These calculated values have been blurred a little, so none is exact.

For R-3m Ba3As2O8(0001) on P63mc ZnO(11-20), the CBO (Ba₃As₂O₈ − ZnO) at the approximate r2SCAN+rVV10 with HSE06 band edges level of theory is about 3.17 eV.
Method: approximate r2SCAN meta-GGA; property: interface segregation energy with respect to a bulk-like site in Si₀.₂₅Ge₀.₇₅; structure: sulfur replacing germanium or silicon at the interface between the Ge layer and the Si₀.₂₅Ge₀.₇₅(001) substrate (1.59·10¹⁴ at./cm²) (remark: the alloy is an ordered stand-in); value: about 0.0 eV.
At the approximate HSE06 hybrid DFT level, the interface segregation energy with respect to a bulk-like site in Si₀.₅Ge₀.₅ for Sb in place of Ge or Si at the interface of Si0.5Ge0.5 on Si(110) (1.19×10¹⁴ per cm²) (remark: the alloy is an ordered stand-in) is -0.02 eV.
Modelling In migration by the vacancy mechanism in HfO2 (P21/c, monoclinic, on Hf's site, paired with a vacancy of Hf, charge -5) (remark: The guest and the vacancy have formal charges of one sign, so they may repel, and be kept together only by the definition) with approximate r2SCAN meta-GGA, one finds that the E_m in the (1 0 0) plane (upper bound) is 2.4 eV.
Going by approximate HSE06 hybrid DFT, the impurity energy at the interface relative to the Ge interior for Sn incorporated on Ge or Si sites at the boundary between the Ge layer and the underlying Si(110) (1.59·10¹⁴ at./cm²) should be about -0.04 eV.
The approximate HSE06 hybrid DFT interface segregation energy with respect to a bulk-like site in GaP for the Li interstitial at the interface between GaP and the Si(001) substrate (1.69·10¹⁴ at./cm²) is about -0.42 eV.
According to approximate HSE06 hybrid DFT, the transition level ε(0/-) measured down from the CBM for B on Si's site next to N on Si's site in diamond cubic Si (Fd-3m) equals 0.5 eV.
Evaluating the segregation energy normalised per defect for a Σ3(112) grain boundary in Mo with C in hole 2 and its tight atom taken out, in a 2-fold cell with approximate r2SCAN meta-GGA gives about -1.28 eV.
Modelling a vacancy of O next to a vacancy of O in rutile TiO2 (P42/mnm) (remark: sensitive to the host's soft mode; v_O–v_O(+4) may not be converged) with approximate r2SCAN meta-GGA, one finds that the E_bind (> 0 is attractive) for (Va_O-Va_O)⁴⁺ from Va_O²⁺ + Va_O²⁺ is about -0.3 eV.
The dopant segregation energy referenced to the bulk that approximate HSE06+SOC assigns to the amorphous Ti₀.₅₀(Si,Ge)0.50 contact to Si₀.₅Ge₀.₅ with Si replaced by B at film site 4 (neighbouring atoms 3 Ti, 1 Ge and 2 Si, wide sample 9) is -0.34 eV.
System: the Be–Si complex (Be_In–Si_In) in InP; functional: approximate r2SCAN meta-GGA; E_rel (lowest found at r = 5.91 Å, q = 0, zero at the nearest pair): -0.04 eV.
Result for vacancy-mediated Li diffusion on the Zn sublattice in ZnSe (charge state -3) (remark: The guest and the vacancy have formal charges of one sign, so they may repel, and be kept together only by the definition), approximate r2SCAN meta-GGA level, peak energy of the highest guest-atom jump: 0.76 eV.
For Si on B's site next to a vacancy of N in BN (F-43m) (remark: v_N can rearrange into a lower defect), we find the approximate HSE06 hybrid DFT E_bind (> 0 is attractive) for neutral pair from neutral constituents to be 5.56 eV.
Applied to the Ga–Sn complex (Ga_Si–Sn_Si) in low quartz (SiO₂), approximate PBE0 gives the acceptor ionization energy (0/-) as 1.76 eV.
Checked the approximate r2SCAN (VASP, on a learned potential's structure, coarse mesh) segregation energy normalised per defect for a Σ9(221) grain boundary in Ir with S at interstitial sites 1 and 2 and got -2.20 eV.
In this work, the metastable transition level ε(-/2-) measured down from the CBM for N on O's site next to interstitial H in HfSiO4 (I41/amd) (remark: N_O–H_i(-2) is lower with its parts further apart) at the approximate HSE06 hybrid DFT level is 2.3 eV.
The approximate PBE0 data give the transition level ε(4+/2+) measured from the VBM for the Sn–Sn complex (Sn_Zn–Sn_Zn) in ZnO (remark: Sn_Zn–Sn_Zn(+4) may not be converged) as 2.23 eV.
Modelling B for Si in plane 5 (site 2, with 4 Si as neighbours) at a contact of amorphous Ti0.50Si0.50 on Si, sample 5 with approximate HSE06+SOC, one finds that the ΔΦ_Bn is about 1.0 eV.
